A fitted model's guesses for known or invented materials (not calculations):

With ML-r²SCAN with HSE06 band edges, we obtain for N on S's site in La2Y3BiTe3S6 (I-4) (remark: further charges may be stable) a charge-state transition level (0/−1) referenced to the VBM of 0.08 eV.
Calculations on a Li-for-Zn substitution (Li(Zn)) in tri-α-PbO2-type zinc tantalate with ML-HSE06 (remark: further charges may be stable) yield a charge-state transition level (0/−1) referenced to the VBM of 0.60 eV.
With ML-DD-RSH-CAM, we obtain for Li on Mg's site in MgGeO3 (R3c) (remark: further charges may be stable) a charge-state transition level (0/−1) referenced to the VBM of 2.19 eV.
With ML-r²SCAN with HSE06 band edges, we obtain for a Be-for-B substitution (Be(B)) in CuB4O7 (copper tetraborate) (Pmn21, no. 31) (remark: further charges may be stable) a charge-state transition level (0/−1) referenced to the VBM of 1.41 eV.
With ML-HSE06, we obtain for F on O's site in Sn(NO3)2 (P21/c) (remark: further charges may be stable) a charge-state transition level (0/−1) referenced to the VBM of 2.31 eV.
Calculations on a vacancy on the Zn sublattice (V(Zn)) in intermetallic CsRbZnSn (P21/m, no. 11) with ML-DD-RSH-CAM (remark: further charges may be stable) yield a charge-state transition level (0/−1) referenced to the VBM of 0.75 eV.
With ML-HSE06, we obtain for a Ba-for-Cs substitution (Ba(Cs)) in CsSbH2Cl8 (P-1, no. 2) (remark: further charges may be stable) a charge-state transition level (0/−1) referenced to the VBM of 2.84 eV.
With ML-HSE06, we obtain for a K-for-Ba substitution (K(Ba)) in BaSi(PO4)2 (C2/m, no. 12) (remark: further charges may be stable) a charge-state transition level (0/−1) referenced to the VBM of 0.43 eV.
Calculations on Fe on Zn's site in K3Zn2F7 (I4/mmm) with ML-DD-RSH-CAM (remark: further charges may be stable) yield a charge-state transition level (0/−1) referenced to the VBM of 9.01 eV.
Calculations on a vacancy on the As sublattice (V(As)) in Ba2Sn2As3P (C2, no. 5) with ML-HSE06 (remark: further charges may be stable) yield a charge-state transition level (0/−1) referenced to the VBM of 0.62 eV.
Calculations on Co on N's site in BaGeN2 (P21/c) with ML-HSE06 (remark: further charges may be stable) yield a charge-state transition level (0/−1) referenced to the VBM of 1.97 eV.
Calculations on a C-for-N substitution (C(N)) in SrMg3SiN4 (I41/a, no. 88) with ML-DD-RSH-CAM (remark: further charges may be stable) yield a charge-state transition level (0/−1) referenced to the VBM of 2.12 eV.